Crystal	Space group	System	Method	Surface energy σ [J/m2]
In4As3Pd5Au2(1 0 1)	Pbca, no. 61	-	ML-DFT-r2SCAN	0.85
ZnGeN2	Pna21	(011) surface	ML-DFT-r2SCAN	1.92
KGaBr4(10-10)	R3c, no. 161	-	ML-r2SCAN+rVV10	0.13
Ni2BiSb2Se3(10-11)	P3, no. 143	-	ML-r2SCAN+rVV10	0.61
CsZnScTe3(1 3 1)	Cmcm, no. 63	-	ML-DFT-r2SCAN	0.29
TiW4O6(0 8 1)	Cmmm, no. 65	-	ML-DFT-r2SCAN	1.45
Zr3Ag(2 3 0)	Pnma, no. 62	-	ML-DFT-r2SCAN	1.68
Sc3Cu	P42/n	(100) surface	ML-DFT-PBEsol	1.44